Surrogate-model predictions

Crystal; Space group; System; Functional; Result
rhombohedral LaAlO3; -; Ga–Cl complex (Ga_O–Cl_i); ML-HSE06; binding energy Eb (Ga_O[0] + Cl_i[0] ⇌ (Ga_O–Cl_i)[0], positive if bound) 1.28 eV
monoclinic HfO2; P21/c; vacancy of O next to interstitial Cu; estimated HSE06; binding energy Eb (V_O[0] + Cu_i[+] ⇌ (V_O–Cu_i)[+], positive if bound) 1.59 eV
C; Fd-3m; Mo on C's site next to interstitial C; estimated HSE06; binding energy Eb (Fermi energy at the valence band edge, positive if bound) 1.18 eV
hafnon (HfSiO4); -; Be–Hf complex (Be_Si–Hf_i); ML-estimated HSE06; binding energy Eb (Fermi energy at the valence band edge, positive if bound) 1.43 eV